{"formula": "Nb2O5", "sg": "Fm-3m, no. 225", "case": "(211) face", "xc": "ML-r2SCAN", "surface energy σ [J m-2]": 0.7}
{"formula": "monolayer ZrS3 on CuZn(110)", "xc": "ML-r²SCAN+rVV10 with HSE06 band edges", "remark": "this method failed a lab check", "electron Schottky barrier [eV]": 0.1}
{"formula": "Fr3U3AgAu2S9", "sg": "P-6m2, no. 187", "xc": "ML-r²SCAN+rVV10", "formation energy from the elements [eV per atom]": -1.3}
{"formula": "La4Ga3", "sg": "R-3, no. 148", "xc": "ML-PBEsol + SOC", "resistivity ρ at 300 K [μΩ·cm]": 295}
{"formula": "WMoO6", "sg": "P21/c", "case": "(001) surface", "xc": "ML-r²SCAN+U", "surface energy σ [J m-2]": 0.4}
{"formula": "Ca2P2O7", "sg": "Pnma", "xc": "ML-HSE06", "electronic part of the relative permittivity (εel)": 2.5}
{"formula": "YZr3InCo3Pt", "sg": "C2/m, no. 12", "xc": "ML-r²SCAN, from the Fermi surface", "direction-averaged plasma frequency [eV]": 2.1}
{"formula": "Ba2NiAlN3", "sg": "Pca2_1, no. 29", "xc": "ML-HSE06", "predicted energy gap [eV]": 1.9}